Estimated by a model fitted to DFT

* hexagonal TaB2(10-11) with a FeB-type TiB(210) overlayer: surrogate r2SCAN+rVV10 work of interfacial separation 3.74 J m⁻²
* Pm-3m SrZrO3(110) on R-3m RbErS2(10-14): surrogate r2SCAN+rVV10 work of interfacial separation 0.84 J m⁻²
* B2 NdCd(100) with an orthorhombic FeAl6(001) overlayer: surrogate r2SCAN+rVV10 work of interfacial separation 2.74 J m⁻²
* A15 Nb3Au(100) with a cubic ErSb(100) overlayer: surrogate r2SCAN+rVV10 work of interfacial separation 2.24 J m⁻²